Values estimated by a neural network for materials that may not exist (not first-principles results)

## SrCeCu2O4 [C2/m]
ML-r2SCAN+U results
bulk modulus: 90 GPa